Estimated by a model fitted to DFT

Calculations on Ba on Zn's site next to Nb on Zn's site in wurtzite ZnO (P63mc) with ML-estimated HSE06 yield a binding energy (Ba_Zn× + Nb_Zn••• ⇌ (Ba_Zn–Nb_Zn)•••, energy cost of separating the pair) of 0.11 eV.
Calculations on Ga on Mo's site next to a vacancy of Mo in 2H-MoS2 (P63/mmc) with ML-predicted HSE06 yield a binding energy (Ga_Mo′ + Vac_Mo× ⇌ (Ga_Mo–Vac_Mo)′, energy cost of separating the pair) of 1.14 eV.
With ML-estimated HSE06, we obtain for In on Hf's site next to interstitial O in monoclinic HfO2 (P21/c) (remark: shallow levels aren't counted) a (0/1−) acceptor level above the valence band of 1.29 eV.
With surrogate r2SCAN, we obtain for the Fe–vacancy pair moving on the In sublattice in bixbyite In₂O₃ (2+ charge state) a migration barrier of 2.78 eV.
Calculations on interstitial Co next to interstitial N in cubic Sc2O3 (Ia-3) with surrogate HSE06 (remark: shallow levels aren't counted) yield a (1+/0) donor level above the valence band of 3.22 eV.
Calculations on P on Ga's site next to interstitial N in zinc-blende GaSb (F-43m) with estimated HSE06 (remark: shallow levels aren't counted) yield a (1+/1−) transition level above the valence band of 0.67 eV.
Calculations on interstitial vanadium complexed with a Zn substitutional on Zr in monoclinic ZrO₂ (P2₁/c, monoclinic) with ML-HSE06 (remark: shallow levels aren't counted) yield a (3+/1+) transition level above the valence band of 0.55 eV.
Calculations on Ga_Ge–Ga_Ge in α-quartz GeO₂ (P3₁21, trigonal) with surrogate HSE06 yield a binding energy (Fermi level at the conduction band minimum, energy cost of separating the pair) of -0.87 eV.